# Properties predicted by machine learning for known or invented materials (not simulated directly)

At the ML-r²SCAN level, CuGa₃Zn₇SrBa₂ (P6̄m2) shows a bare plasma frequency ωpl of 4.10 eV. At the ML model of a dielectric-dependent hybrid+SOC level, the β-AlInₓGa₁₋ₓO₃ (x = 0.5)/β-(ScₓGa₁₋ₓ)₂O₃ (x = 0.25) interface, coherently strained to (2̄01)-oriented β-Ga₂O₃ (remark: this method failed a lab check) shows a CBM of β-Sc₀.₅Ga₁.₅O₃ relative to β-AlIn₀.₅Ga₀.₅O₃ of 0.17 eV.